# Machine-learning estimates

Calculations on Cr3TcHg2TeF12 (C2/m) with ML-HSE06 yield an ion-clamped dielectric constant of 3.89.
With ML-r2SCAN and HSE06, we obtain for Li2SrBr4 (Pnma) an ion-clamped dielectric constant of 3.18.